Formula, Symmetry, System, Functional, Work function [eV]
Mg3Ga4SiCO2, #11, (100) face, ML-r2SCAN+rVV10, 3.83
BaRh2Si4, Fddd, (111) surface, ML-DFT-r2SCAN, 2.95
Ti3N, #194, (11-20) face, ML-DFT-r2SCAN, 3.53
Rh2Pd6ZnIn7, #227, (211) face, ML-r2SCAN+rVV10, 4.54
Y2ScAlO, #44, (112) face, ML-DFT-PBEsol, 3.35
Ca2Pt3Sb, #69, (102) face, ML-DFT-r2SCAN, 3.80
Ti6Pd7Al16, #225, (100) face, ML-DFT-r2SCAN, 4.48
Li2PdAs, #63, (310) face, ML-r2SCAN+rVV10, 3.91